an ML model of a learned potential predicts that amorphous Te69In13Se13As5 has a density (d) of 5.62 g/cm^3.

an ML model of a learned potential predicts that amorphous 89SiO₂–11TiO₂ (mol%) has a density (d) of 2.23 g/cm^3.